Surrogate-model predictions

Calculations on the tetragonal HfH₂(112)/cubic AlP(110) interface with ML-r2SCAN+rVV10 (remark: this method failed a lab check: work of separation) yield a work of separation of 1.6 J/m².
With ML-r2SCAN+rVV10, we obtain for the orthorhombic IrSi(101)/hcp Er(0001) interface a work of separation of 3.8 J/m².
Calculations on the spinel ZnRh₂O₄(110)/B3 AlSb(110) interface with ML-r2SCAN+rVV10 yield a work of separation of 2.6 J/m².
With ML-r2SCAN+rVV10, we obtain for the B1 NdTe(100)/cubic Ir(111) interface a work of separation of 2.7 J/m².
With ML-r2SCAN+rVV10, we obtain for P4/nmm InBi(001) on Fm-3m SrF2(111) (remark: this method failed a lab check: work of separation) a work of separation of 0.2 J/m².
Calculations on the hexagonal NaO(0001)/hexagonal WS₂(0001) interface with ML-r2SCAN+rVV10 yield a work of separation of 0.4 J/m².
With ML-r2SCAN+rVV10, we obtain for the tetragonal La₂O₂Te(101)/cubic KZnF₃(100) interface a work of separation of 1.2 J/m².
With ML-r2SCAN+rVV10, we obtain for the hexagonal Co(0001)/rhombohedral AgScO₂(011̄2) interface (remark: this method failed a lab check: work of separation) a work of separation of 1.6 J/m².
Calculations on In(101) on GeO2(100) (rutile structure) with ML-r2SCAN+rVV10 (remark: this method failed a lab check: a work of adhesion's change between two substrates) yield a work of separation of 0.5 J/m².
Calculations on P63/mmc Co(10-11) on C2/m CoGe(001) with ML-r2SCAN+rVV10 yield a work of separation of 3.4 J/m².
Calculations on the orthorhombic BiTi₈O₇(010)/cubic BaF₂(111) interface with ML-r2SCAN+rVV10 (remark: this method failed a lab check: work of separation) yield a work of separation of 0.9 J/m².
Calculations on the tetragonal Mo₃B₂(100)/cubic TaC(100) interface with ML-r2SCAN+rVV10 yield a work of separation of 4 J/m².
Calculations on a film of Sn(100) on wolframite-type MgWO₄(1̄11) with ML-r2SCAN+rVV10 (remark: this method failed a lab check: a work of adhesion's change between two substrates) yield a work of separation of 0.4 J/m².
With ML-r2SCAN+rVV10, we obtain for NiAl(110) on TiO2-ended BaTiO3(001) (cubic perovskite structure) (remark: this method failed a lab check: a work of adhesion's change between two substrates) a work of separation of 1.6 J/m².
Calculations on R-3m LiRhO2(0001) on R-3m B6As(01-12) with ML-r2SCAN+rVV10 yield a work of separation of 2.1 J/m².
Calculations on the orthorhombic Ca₂SiO₄(010)/pyroxene-type BiGaO₃(001) interface with ML-r2SCAN+rVV10 yield a work of separation of 1.2 J/m².
With ML-r2SCAN+rVV10, we obtain for the cubic Nb₃Ge(100)/orthorhombic ZrPtGe(101) interface a work of separation of 3.7 J/m².
With ML-r2SCAN+rVV10, we obtain for the tetragonal YSi₂(001)/hexagonal MnTe(101̄2) interface (remark: this method failed a lab check: work of separation) a work of separation of 1 J/m².
With ML-r2SCAN+rVV10, we obtain for the orthorhombic Fe₃C(010)/cubic LuRh₂(111) interface a work of separation of 4.7 J/m².
With ML-r2SCAN+rVV10, we obtain for the face-centered cubic Pt(110)/t-ZrO₂(001) interface (remark: this method failed a lab check: work of separation) a work of separation of 1.5 J/m².
Calculations on the orthorhombic CsCuO(110)/hexagonal WS₂(0001) interface with ML-r2SCAN+rVV10 yield a work of separation of 0.2 J/m².
With ML-r2SCAN+rVV10, we obtain for I-42d ZnGeAs2(101) on Pm-3m SrZrO3(110) a work of separation of 0.8 J/m².
Calculations on Pm-3n Nb3Te(110) on I4/mmm Ca2ZnN2(001) with ML-r2SCAN+rVV10 (remark: this method failed a lab check: work of separation) yield a work of separation of 2.2 J/m².
With ML-r2SCAN+rVV10, we obtain for the orthorhombic YGe(001)/inverse perovskite Ti₃AlN(100) interface a work of separation of 2.3 J/m².
Calculations on the zinc-blende BN(100)/orthorhombic CsCuO(100) interface with ML-r2SCAN+rVV10 yield a work of separation of 1.2 J/m².
With ML-r2SCAN+rVV10, we obtain for the cubic TmAu(100)/tetragonal Ta₅Ge₃(110) interface a work of separation of 3.5 J/m².
With ML-r2SCAN+rVV10, we obtain for a film of Al₃Sc(111) on anti-CdI2-type Nb₂C(011̄2) (remark: this method has passed no lab check, and failed one on pairs that react) a work of separation of 2.9 J/m².
With ML-r2SCAN+rVV10, we obtain for the orthorhombic Zr₂Se(010)/tetragonal CoSn₂(100) interface a work of separation of 2.3 J/m².
With ML-r2SCAN+rVV10, we obtain for the γ-Ni(110)/monoclinic La₂SiO₅(100) interface (remark: this method failed a lab check: work of separation) a work of separation of 1.5 J/m².
Calculations on the cubic BeS(110)/monoclinic LaNbO₄(110) interface with ML-r2SCAN+rVV10 yield a work of separation of 0.9 J/m².
Calculations on the cubic RuAl(110)/cubic BaNbO₃(111) interface with ML-r2SCAN+rVV10 yield a work of separation of 3 J/m².
With ML-r2SCAN+rVV10, we obtain for the CaF2-type NiSi₂(110)/cubic Ba₃SnO(110) interface a work of separation of 1.2 J/m².